Values estimated by a neural network for known or invented materials (not first-principles results)

[ML-r2SCAN with HSE06 band edges] AgHCdSiSe4 in P21/c, B substituting for Si, Δμ at the growth limit of lowest defect ΔH_f (remark: further charges may be stable): midgap formation energy = 0.47 eV
[ML-r2SCAN] (010) Au2SiO3 surface in Cmc21: surface energy γ = 0.64 J m⁻²
[ML-r2SCAN+rVV10 with HSE06 band edges] cubic CdS(100)/YTaO4(010) heterojunction: VBO (film − the substrate) = 2.65 eV
[ML-r2SCAN] Pd2As/ZnO(10-10) stack: γ_int = 1.19 J m⁻²
[ML-r2SCAN] Ca6W2N6H in R-3: E_form = -1.02 eV per atom
[ML-r2SCAN+rVV10, averaged at 300 K] In4Ge3Sb4SiO24 in Cmm2: ⟨m_h*⟩ = 1.98 m_e
[ML-r2SCAN with HSE06's shift] a-Te55Se36W9 (remark: a learned potential made the glass; this method failed a lab check): estimated E_g (Tauc) = 0.74 eV
[ML-r2SCAN+rVV10] Sn(100)–thortveitite-structured Sc2Si2O7(110) interface (remark: this method failed a lab check): ideal work of separation = 0.39 J m⁻²
[ML-r2SCAN+rVV10] CdV2O5(OH)2 in Amm2, (001) surface: E_vac − E_VBM = 7.70 eV
[ML-r2SCAN] IrSn on Si(001), with segregated S: γ_int = 0.04 J m⁻²
[ML-r2SCAN+rVV10] amorphous C61H21Si12N6 at 2.228 g/cm³ (remark: a learned potential made the glass): formation energy per atom = 0.20 eV per atom
[ML-r2SCAN+U] CoSbO4 in Cmmm: hole effective mass m_h* = 2.50 m_e
[ML-r2SCAN] Zn2ZrGeN4 in Pc: electronic part of the relative permittivity (ε_el) = 6.21
[ML-r2SCAN+rVV10] Nb6NiCu in I4/mmm: E_form = 0.02 eV per atom
[ML-r2SCAN+rVV10] HgLaTe2 in R3m, La and Hg on each other's sites, charge: 0: energy required to interchange two atoms on nearby lattice sites = 1.82 eV
[ML-r2SCAN+rVV10] Bi2Se3 monolayer on a Cr(110) electrode: work per unit area to rigidly separate the interface = 5.02 J m⁻²
[ML-r2SCAN] Fe42Co25Ta20B13 amorphous alloy (remark: a learned potential made the glass): density = 10.55 g/cm³
[ML-r2SCAN] ScInO3 in R-3: hole effective mass m_h* = 2.90 m_e
[ML-HSE06] CuScS2 in P3m1, O substituting for S (remark: further charges may be stable): (+1/0) donor level above the valence band = 0.01 eV
[ML-r2SCAN+rVV10] (22-1) Ga7Al8BAs8P8 surface in P1: surface energy γ = 1.02 J m⁻²
[ML-r2SCAN with HSE06's shift] a-Ta2O5-ZrO2 (molar ratio 66.7:33.3) (remark: a learned potential made the glass; this method failed a lab check): estimated E_g (Tauc) = 4.70 eV
[ML-r2SCAN+rVV10] C4O8N8Cl4 in P21/c: m_e* = 7.9 m_e
[ML-r2SCAN+rVV10 with HSE06 band edges] CsHoZnTe3 in Cmcm, La substituting for Cs, Δμ at the growth limit of lowest defect ΔH_f (remark: further charges may be stable): midgap formation energy = 1.57 eV
[ML-r2SCAN+rVV10] amorphous Si53N43Co4 at 2.618 g/cm³ (remark: a learned potential made the glass): modulus of elasticity = 190 GPa
[ML-r2SCAN+rVV10] CsAu(110)/Sr2SnS4(100) (remark: this method failed a lab check): ideal work of separation = 0.59 J m⁻²
[ML-r2SCAN, quasi-harmonic to first order] TmB2Mg2 in P4/mbm: r²SCAN orientation-averaged coefficient of linear thermal expansion at 300 K = 11.9 ppm/°C
[ML-r2SCAN+rVV10] amorphous Sb12S13Se75 (remark: a learned potential made the glass): modulus of elasticity = 13.3 GPa
[an ML model of the study of adsorption in HSE06 (starting from r2SCAN+rVV10's structures)] (010) ZrRhCu2 surface in Pmmn: E_ad of S using HSE06 = -2.47 eV
[ML-HSE06] C15H17AuBrN5 in P-1: electronic part of the relative permittivity (ε_el) = 2.96
[ML-r2SCAN+rVV10 with HSE06 band edges] Ac(100) contact on Cs2HgO2(001) (remark: this method failed a lab check): electron Schottky barrier = 0.79 eV
[ML-r2SCAN+rVV10] Sr2ScAsO in P21/m: modulus of elasticity in shear = 21.0 GPa
[ML-r2SCAN] La2O2(CN2) in P-3m1, neutral C vacancy, under carbon-rich conditions: energy of formation = 4.08 eV